Fm-3m RbF(100) on Pbam Pb3O4(100)
functional: ML-r2SCAN+rVV10
remark: this method failed a lab check
work of separation: 0.3 J/m²

In0.125Al0.1875Ga0.6875N/In0.0625Al0.9375N on GaN(10−10)
functional: ML-HSE06 + spin-orbit coupling
remark: this method failed a lab check
electron barrier from the first layer into the second: 1.0 eV

NiMo$_{3}$ (112) (Immm, orthorhombic)
functional: ML-r²SCAN
work function: 4.7 eV

Bi (R$\bar{3}$m, rhombohedral), dilute Se impurity
functional: ML-r2SCAN+rVV10
heat of solution from its element: -0.1 eV

Ba2Li3TiC3N8 (P-1)
functional: ML-HSE06
remark: without LO-TO splitting
top optical phonon: 1997 cm⁻¹

BaMoO$_{4}$ (P$\bar{1}$, triclinic)
functional: ML-r²SCAN
hole mass: 10 m_e

melt-quenched amorphous Se-Te-Ga (35 at.% Te and 20 at.% Ga, balance Se)
functional: ML-r2SCAN with HSE06's shift
remark: a learned potential made the glass; this method failed a lab check
predicted Tauc gap: 0.8 eV

amorphous Nb71Bi23Ge6 oxide
functional: ML-r²SCAN
remark: a learned potential made the glass
static dielectric constant: 25

hexagonal MnSb(10$\bar{1}$0) on top of mullite-type Bi$_{2}$Al$_{4}$O$_{9}$(100), lattice match 3
functional: ML-r2SCAN+rVV10
remark: this method failed a lab check
work of separation: 0.5 J/m²

MoPb$_{2}$O (Cmmm, orthorhombic), neutral O vacancy defect, O-rich conditions
functional: ML-r²SCAN
defect formation energy: 4.2 eV

WSi$_{2}$/6H-SiC(0001) Schottky contact
functional: ML-r2SCAN with HSE06 band edges
remark: this method failed a lab check
electron barrier: 1.5 eV

ScGeNbO6 (P42nm), at 300 K
functional: ML-r²SCAN
isotopically pure lattice thermal conductivity: 9 W/(m K)